Compound	Space group	Functional	Direct optical absorption onset E_onset at 10 μm⁻¹ [eV]
Ni4Ti2YSb4	I-42m	ML-r²SCAN shifted to the HSE06 gap	1.29